Estimates from a network trained on simulations for known or invented materials (not first-principles results):

orthorhombic LaNiC₂ in Amm2, (100) face by ML-DFT (r2SCAN) => γ_surf 1.5 J m⁻²